Properties predicted by machine learning

ML-DFT-r2SCAN gives CrRhPdMn in P4mm a density of states at the Fermi energy of 0.708 per eV per atom.
ML-DFT-r2SCAN gives Y2Sc3Mn2 in C2/m a density of states at the Fermi energy of 0.88 per eV per atom.
ML-DFT-r2SCAN gives Y2PdCu3P4 in P-4m2 a density of states at the Fermi energy of 0.254 per eV per atom.
ML-DFT-r2SCAN predicts that TaV2W2 in R-3m has a density of states at the Fermi energy of 0.93 per eV per atom.
ML-DFT-r2SCAN gives Ca3PdCu2 in Cmmm a density of states at the Fermi energy of 0.522 per eV per atom.
ML-DFT-r2SCAN predicts that Fe21Sn2B6 in Fm-3m has a density of states at the Fermi energy of 0.617 per eV per atom.
ML-DFT-r2SCAN gives La5In2Ga in Cmmm a density of states at the Fermi energy of 0.93 per eV per atom.
ML-DFT-r2SCAN predicts that FeW3Cu2 in Cmmm has a density of states at the Fermi energy of 0.526 per eV per atom.
ML-DFT-r2SCAN gives TiAgIrGe in I-4m2 a density of states at the Fermi energy of 0.234 per eV per atom.
ML-DFT-r2SCAN gives TaW2Cr in F-43m a density of states at the Fermi energy of 0.524 per eV per atom.
ML-DFT-r2SCAN predicts that Y3SrAg2In3 in P-62m has a density of states at the Fermi energy of 0.592 per eV per atom.
ML-DFT-r2SCAN predicts that ErZn3 in Pnma has a density of states at the Fermi energy of 0.394 per eV per atom.